Estimates for ideal, clean interfaces

formula & method & work of separation [J/m²] \\
\hline
I4/mcm Ta2Si(101) on P4/mbm Nb3B2(100) & ML-predicted r2SCAN+rVV10 & 4.3 \\